Estimated by a model fitted to DFT

the KZnF3(110)/LaScO3(001) interface was studied in surrogate r2SCAN+rVV10, where its W_sep equals 2.2 J/m2.
the TaSb2(20-1)/MgI2(0001) interface was studied in surrogate r2SCAN+rVV10 (remark: this method failed a lab check: work of separation), where its W_sep equals 0.2 J/m2.